Estimates, from a fitted model

compound | ML-estimated formation enthalpy per atom [eV/atom]
CaVN2 | -1.3
Zr6K7F31 | -3.8
Yb3Br7O19 | -0.9
Cu7OSe6 | -0.23
Pb2BeSi2O7 | -2.5
Br3N | 0.20
Sc5Ga6 [Cmmm] | -0.67
TaSb5 [P6/mmm] | -0.10